At the ML-G0W0 with spin-orbit coupling level, Hg₂SbAsPN (P4̄m2, #115) shows a predicted bandgap energy of 0.06 eV.
According to ML-HSE, Mg4CdTe5 (P1) has a predicted bandgap energy of 2.93 eV.